Machine-learning estimates, not calculations

With ML-estimated r2SCAN+rVV10, we obtain for R-3c LaCuO3(01-12) on I4/mmm Pt2Si(100) a separation work of 2.99 J m⁻².